Task: estimate the ML-r²SCAN+U result for CaZn15V16O48 (P1).
Answer: ΔH$_f$ -2.18 eV/atom

Q: What does ML-r²SCAN+rVV10 give for amorphous Sb51Te44Se5 (remark: a learned potential made the glass)?
A: The elastic modulus is 22.5 GPa.

Q: What does ML-r²SCAN+rVV10 with HSE06 band edges give for the Pt(111)–antifluorite-structured Na$_2$O(110) interface?
A: The Schottky barrier to the conduction band is 1.41 eV.

Q: What does ML-r²SCAN+rVV10 with HSE06 band edges give for CuInSe$_2$(101)/YBO$_3$(100)?
A: The valence band step from the substrate to the film is 2.97 eV.

Task: estimate the ML-r²SCAN+rVV10 result for (SiO$_2$)$_{0.864}$(P$_2$O$_5$)$_{0.085}$(Y$_2$O$_3$)$_{0.051}$ glass (remark: a learned potential made the glass).
Answer: elastic modulus 63 GPa

Task: estimate the ML-r²SCAN with HSE06 band edges result for IrTe$_2$ on a β-Ga$_2$O$_3$(100) substrate (remark: this method failed a lab check).
Answer: Schottky barrier to the conduction band 1.26 eV

Q: What does ML-r²SCAN with HSE06 band edges give for IrSi on a 6H-SiC(000-1) substrate (remark: this method failed a lab check)?
A: The Schottky barrier to the conduction band is 1.35 eV.

Q: What does ML-r²SCAN+rVV10 with HSE06 band edges give for Pt3Sn(111) on YF3(001) (β-YF3 structure)?
A: The Schottky barrier to the conduction band is 4.96 eV.

Q: What does ML-r²SCAN+rVV10 give for (ZnO)$_{0.767}$(SnO$_2$)$_{0.197}$(In$_2$O$_3$)$_{0.036}$ glass (remark: a learned potential made the glass)?
A: The formation energy E$_f$ is -1.62 eV/atom.

Task: estimate the ML-DFT-r2SCAN result for NaTaB$_3$ (R-3m).
Answer: bulk resistivity at room temperature 17.8 uOhm cm

Task: estimate the ML-r²SCAN+rVV10 result for cesium hexabromopalladate(IV) (Cmcm).
Answer: effective mass of electrons 0.69 m_0

Q: What does ML-DFT-HSE06 give for SrYSi$_4$N$_7$ (P6$_3$mc)?
A: The ε$_∞$ is 4.53.

Q: What does ML-DFT-r2SCAN give for TiSi2Ge (I4/mmm)?
A: The bulk modulus B is 125 GPa.

Task: estimate the ML-DFT-r2SCAN result for an amorphous SiO$_2$/HfO$_2$ stack with an oxide layer whose cations are 75% lithium and 25% scandium (remark: a learned potential made the glass; this method failed a lab check; the HfO2 is largely crystalline).
Answer: Vth change -0.715 V

Task: estimate the ML-DFT-r2SCAN result for Ni2W(CN)8 (3 2 1) (I4/mcm, no. 140) (from the bulk band edges).
Answer: valence band maximum below the vacuum level 5.70 eV

Q: What does ML-DFT-r2SCAN give for Sb$_2$Pd$_3$Se$_9$ (Cm)?
A: The bulk resistivity at room temperature is 95 uOhm cm.